Machine-learning estimates, not calculations

I on the O site complexed with Sc on the Hf site in monoclinic hafnium oxide in P21/c, no. 14 was studied in estimated HSE, where its binding energy (energy released on pairing) for (I_{O}-Sc_{Hf})⁰ from I_{O}⁺ + Sc_{Hf}⁻ equals 0.82 eV.

Vacancy-mediated As diffusion on the O sublattice in monoclinic zirconia (q = +1) was studied in surrogate r²SCAN, where its migration barrier equals 2.62 eV.

Within ML-predicted HSE, Nb on Mg's site next to Sn on Mg's site in MgO in Fm-3m is found to have a binding energy (energy released on pairing) for (Nb_{Mg}-Sn_{Mg})⁰ from Nb_{Mg}⁰ + Sn_{Mg}⁰ of 0.61 eV.

Within estimated HSE, C on the O site complexed with Sr on the La site in hexagonal lanthanum oxide (remark: shallow levels aren't counted) is found to have a (2−/−) double acceptor level below the conduction band of 1.96 eV.

Sn hopping between interstitial positions in garnet YAG (q = +4) was studied in surrogate HSE, where its migration barrier equals 1.68 eV.

Within ML-HSE, Ga on the As site complexed with Li on the Al site in cubic aluminum arsenide is found to have a binding energy (energy released on pairing) for (Ga_{As}-Li_{Al})³⁻ from Ga_{As}⁻ + Li_{Al}²⁻ of -0.77 eV.

Within surrogate HSE, B on the Al site complexed with P on the Al site in wurtzite aluminum nitride in P63mc, no. 186 (remark: shallow levels aren't counted) is found to have a (0/2+) transition level above the valence band of 3.73 eV.

Al on the Si site complexed with Mn on the Hf site in zircon-type hafnium silicate was studied in estimated HSE, where its binding energy (energy released on pairing) for (Al_{Si}-Mn_{Hf})⁺ from Al_{Si}⁰ + Mn_{Hf}⁺ equals 0.7 eV.

I on the F site complexed with Si on the Ca site in fluorite calcium fluoride was studied in ML-estimated HSE, where its binding energy (energy released on pairing) for (I_{F}-Si_{Ca})⁰ from I_{F}⁰ + Si_{Ca}⁰ equals 1.57 eV.

Within estimated HSE, Li on the Si site complexed with P on the Si site in α-quartz silica is found to have a binding energy (energy released on pairing) for Fermi level in the middle of the gap of 3.05 eV.

Be on the Si site complexed with Li in an interstitial position in 3C-silicon carbide in F-43m, no. 216 was studied in ML-predicted HSE, where its binding energy (energy released on pairing) for Fermi level at the valence band maximum equals 0.75 eV.

Ga on the Cd site complexed with N on the Te site in zinc-blende cadmium telluride in F-43m, no. 216 was studied in ML-estimated HSE, where its binding energy (energy released on pairing) for Fermi level at the valence band maximum equals 0.36 eV.

P on the As site complexed with the Ga vacancy in ZB gallium arsenide was studied in estimated HSE (remark: shallow levels aren't counted), where its (−/0) acceptor level above the valence band equals 0.16 eV.

Within ML-predicted HSE, Si on O's site next to Sn on In's site in InGaZnO4 in P2/m (an ordered alloy) is found to have a binding energy (energy released on pairing) for (Si_{O}-Sn_{In})⁵⁺ from Si_{O}⁴⁺ + Sn_{In}⁺ of -1.07 eV.

Within ML-estimated HSE, Hf on the W site complexed with N on the S site in 2H-tungsten disulfide is found to have a binding energy (energy released on pairing) for neutral pair from neutral constituents of 0.36 eV.

Within ML-estimated HSE, Hf on the Sn site complexed with Mg on the Sn site in tetragonal rutile tin dioxide is found to have a binding energy (energy released on pairing) for neutral pair from neutral constituents of 0.53 eV.

Within ML-HSE, Cd on Ga's site next to interstitial Co in wurtzite GaN in P63mc is found to have a binding energy (energy released on pairing) for (Cd_{Ga}-Co_{i})²⁺ from Cd_{Ga}⁰ + Co_{i}²⁺ of 1.36 eV.

Fe hopping between interstitial positions in cuprite cuprous oxide (q = +2) was studied in ML-predicted r²SCAN, where its migration barrier equals 0.57 eV.

C on the O site complexed with Na on the Ga site in beta-gallium oxide was studied in ML-predicted HSE, where its binding energy (energy released on pairing) for Fermi level at the conduction band minimum equals -1.26 eV.

Within ML-estimated r²SCAN, S hopping between interstitial positions in wurtzite zinc oxide (q = -2) is found to have a migration barrier of 0.78 eV.

The Sr vacancy complexed with Li in an interstitial position in tetragonal strontium titanate was studied in ML-estimated HSE, where its binding energy (energy released on pairing) for neutral pair from neutral constituents equals 3.35 eV.

Within estimated HSE, N on the P site complexed with W on the In site in zinc-blende indium phosphide in F-43m, no. 216 (remark: shallow levels aren't counted) is found to have a (0/+) donor level above the valence band of 1.2 eV.

Within ML-predicted HSE, Hf on the Al site complexed with Y on the Al site in corundum (alumina) (remark: shallow levels aren't counted) is found to have a (+/2+) double donor level above the valence band of 0.12 eV.

Vacancy-mediated Se diffusion on the O sublattice in bixbyite yttrium oxide (q = +2) was studied in estimated r²SCAN, where its migration barrier equals 2.08 eV.